Compound; Space group; System; Method; Remark; Result
Rb6Ba6GeSe10; C2/m, monoclinic; -; ML-HSE; -; predicted band gap 2.88 eV
Ga0.1875In0.8125As–Al0.25In0.75P heterointerface on Al0.75Ga0.25As(001); -; -; ML-HSE06 + SOC; this method failed a lab check; hole barrier from the first layer into the second 0.79 eV
BiGaAl2S6; C2/c, monoclinic; -; ML-HSE; -; predicted band gap 2.79 eV
cubic SrTiO3(100) on tetragonal ZrO2(001); -; -; ML-r2SCAN+rVV10; this method failed a lab check; work of separation 1.53 J/m²
Er2Ge2O7; I-42m, tetragonal; at T = 300 K; ML-r²SCAN; -; isotopically pure lattice thermal conductivity 5.4 W/(m K)
La2CoNaBi; P4/mmm; -; ML-r2SCAN+rVV10; -; formation energy -0.45 eV/atom
Pb2BaSi2O7; P42/mnm; -; ML-r²SCAN; -; predicted band gap 3.65 eV
Ir(111) on top of AlF3(01−12); -; -; ML-r2SCAN+rVV10 with HSE06 band edges; -; electron barrier 2.41 eV
(301)-oriented Al4Si3O12 surface; I222, orthorhombic; -; ML-r²SCAN; -; ionization potential 7.60 eV
BaLuAuSe3; Cmcm, orthorhombic; substitutional zirconium on the lutetium site; ML-HSE; further charges may be stable; transition level above valence band (+1/0) 1.31 eV
Mo3Ga/GaN(000-1) Schottky junction; -; -; ML-r2SCAN with HSE06 band edges; this method failed a lab check; electron barrier 1.02 eV
In0.4375Ga0.5625As0.5625P0.4375–Hg0.375Zn0.5Cd0.125S heterointerface on InP(001); -; -; ML-HSE06 + SOC; this method failed a lab check; electron barrier from the first layer into the second -0.25 eV
amorphous La55Si45 oxynitride with 36% N; -; -; an ML model of a learned potential; -; density 5.05 g/cm³
Sr2MgSn2Cl2O4; Cm; -; ML-HSE; -; predicted band gap 2.92 eV
(10-1)-oriented CsRbWS4 surface; P2_1/m, monoclinic; from the bulk band edges; ML-r2SCAN+rVV10; -; ionization potential 5.23 eV
hexagonal CdSe(0001)A covered by orthorhombic BaAg2(011); -; -; ML-r2SCAN+rVV10 with HSE06 band edges; this method failed a lab check; electron barrier -0.20 eV
I-42d CuAlS2(101) on P-3m1 SnS2(0001); -; -; ML-r2SCAN+rVV10; this method failed a lab check; work of separation 0.26 J/m²
non-crystalline In8Ge24Se68 (at.%); -; -; ML-r2SCAN+rVV10; a learned potential made the glass; formation energy -0.24 eV/atom
(010)-oriented NiY surface; Cmcm, orthorhombic; -; ML-RPBE; -; adsorption energy of CO by RPBE -1.78 eV
SrNbPO6; P3, trigonal; -; ML-r²SCAN; without LO-TO splitting; highest zone-center phonon 969 cm-1
ordered SnSe0.5S1.5; P-3m1, trigonal; -; ML-r2SCAN+rVV10; -; hole mass 1.00 m_e
Ge0.4375Si0.5625–Ge heterointerface on Si0.1875Ge0.8125(001); -; -; ML-HSE06 + SOC; this method failed a lab check; hole barrier from the first layer into the second -0.41 eV
β-In0.5Al1.5O3–β-Ga1.5Al0.5O3 heterointerface on β-AlGaO3(−201); -; -; an ML model of a dielectric-dependent hybrid + SOC; this method failed a lab check; hole barrier from the first layer into the second 0.06 eV
NbRh3; Pm-3m; (211) surface; ML-r²SCAN; -; surface energy 2.87 J/m2